Compound  Space group  Method  Resistivity times mean free path [×10⁻¹⁶ Ω m²]
orthorhombic Bi2In3S7  Cmc21  ML-r2SCAN+rVV10  58
tetragonal DyTi9Nb3Ga6Pd6  P4mm  ML-r²SCAN  22